{"formula": "LiSr2AgB2S6", "sg": "P21/c", "case": "(100) surface", "xc": "ML-r2SCAN+rVV10", "surface energy γ [J/m^2]": 0.49}
{"formula": "Cu(I) alloy at 850 K", "xc": "ML-DFT (r2SCAN)", "ΔG_seg (bulk → GB) [eV]": -1.26}
{"formula": "RhV", "sg": "Pmma", "case": "(011)-oriented surface", "xc": "ML-DFT (r2SCAN)", "workfunction [eV]": 4.38}
{"formula": "CaCu2O6Pt3", "sg": "Fmmm", "case": "(111)-oriented surface, from the bulk band edges", "xc": "ML-hybrid DFT (HSE06)", "E_vac − E_VBM [eV]": 5.54}
{"formula": "MoIr3 on 6H-SiC(0001)", "xc": "ML-r2SCAN with HSE06 band edges", "remark": "this method failed a lab check", "φBn [eV]": 1.82}
{"formula": "AuIO", "sg": "P41212", "xc": "ML-hybrid DFT (HSE06)", "predicted band gap [eV]": 1.26}
{"formula": "GdB6/AlGaN2(10-10) metal-semiconductor junction", "xc": "ML-r2SCAN with HSE06 band edges", "remark": "this method failed a lab check; 4f levels left out", "φBn [eV]": 1.45}
{"formula": "O3YZn", "sg": "Pbcm", "xc": "ML-DFT (r2SCAN)", "bulk modulus B0 [GPa]": 140}
{"formula": "a-Te-Sb-Se-W (28 at.% Sb, 22 at.% Se and 8 at.% W, balance Te)", "xc": "ML-r2SCAN with HSE06's shift", "remark": "a learned potential made the glass; this method failed a lab check", "predicted band gap energy by the Tauc method [eV]": 0.84}
{"formula": "As2Cs3Na2Rb", "sg": "P3m1", "case": "As monovacancy", "xc": "ML-DD-RSH-CAM", "remark": "further charges may be stable", "E(0/1-) - E_VBM [eV]": 1.70}
{"formula": "junction between In0.8125Ga0.1875As0.875Sb0.125 and CdSSe (Se fraction 0.5) grown on CdSe0.6875Te0.3125(001)", "xc": "ML-HSE06 + spin-orbit coupling", "remark": "this method failed a lab check", "VBO (In0.8125Ga0.1875As0.875Sb0.125 − CdS0.5Se0.5) [eV]": 1.04}
{"formula": "Ba2F2Mg3O4", "sg": "I4/mmm", "xc": "ML-DFT (r2SCAN)", "remark": "without LO-TO splitting", "highest phonon wavenumber at q = 0 (without LO–TO splitting) [cm⁻¹]": 586}
{"formula": "Sc2O2S(0001)/Sr2GeSe4(100) interface, lattice match 2", "xc": "ML-r2SCAN+rVV10", "remark": "this method failed a lab check", "work of separation (WoS) [J/m^2]": 0.41}
{"formula": "a-SnS4", "xc": "ML-r2SCAN with HSE06's shift", "remark": "a learned potential made the glass; this method failed a lab check", "predicted band gap energy by the Tauc method [eV]": 1.58}
{"formula": "junction between InGaP (In fraction 0.4375) and Al0.875Ga0.125As0.8125P0.1875 grown on Ge(001)", "xc": "ML-HSE06 + spin-orbit coupling", "remark": "this method failed a lab check", "VBO (In0.4375Ga0.5625P − Al0.875Ga0.125As0.8125P0.1875) [eV]": 0.09}
{"formula": "LaGaO3(100) (orthorhombic perovskite structure) with a Ru(0001) overlayer", "xc": "ML-r2SCAN+rVV10", "remark": "this method failed a lab check", "interfacial cleavage energy [J/m^2]": 1.80}